Output of a DFT surrogate for possibly hypothetical materials

Calculations on cubic (NH₄)₂KFeF₆ [Fm3̄m] with ML-r2SCAN+U yield a mh of 8.1 m_0.

With ML-r2SCAN, we obtain for IrSi3As3 [Cm] a mh of 0.39 m_0.

With ML-r2SCAN, we obtain for NbPO4 [Pna21] a mh of 2.86 m_0.

Calculations on monoclinic HgAl₂Te₄ [Pc] with ML-r2SCAN+rVV10 yield a mh of 0.69 m_0.

With ML-r2SCAN, we obtain for trigonal RbKSeO₃ [P3̄m1] a mh of 5.0 m_0.

Calculations on Ca2B6O11 [P3] with ML-r2SCAN yield a mh of 6.5 m_0.

With ML-r2SCAN+rVV10, we obtain for Tl2PbSnCl6 [R3] a mh of 1.33 m_0.

With ML-r2SCAN, we obtain for rhombohedral BaF₃ [R3̄c] a mh of 8.5 m_0.